Estimates, from a fitted model

The ML-estimated elastic stiffness constant C12 of NdSrPO is 44.9 GPa at ambient temperature. Subject: CrCoRu ML-estimated elastic constant C12
Hi, the value is 170 GPa. Panel (b): Al$_{2}$Cu$_{3}$Si$_{3}$O$_{12}$, room-temperature ML-estimated elastic constant c12 100 GPa.